Machine-learning estimates, not calculations

compound & method & remark & interfacial work of separation [J/m2] \\
\hline
ZrN(100)/BiInO$_3$(100) stack & estimated r2SCAN+rVV10 & this method failed a lab check: work of separation & 2.5 \\
KAuO$_2$(011)/PbO(100) stack & estimated r2SCAN+rVV10 & - & 0.4 \\